Output of a DFT surrogate for known or invented materials.

When Sr2HgS3 (I4/mmm) is calculated with ML-r²SCAN+rVV10 shifted to the HSE06 gap, the η_max of an ideal 0.5 μm thick solar cell (direct transitions only) is 15.4 %.

When LiBa2OsO6 (Fm-3m) is calculated with ML-r2SCAN, the lowest energy among non-FM spin configurations, referenced to FM is 4 meV per magnetic atom.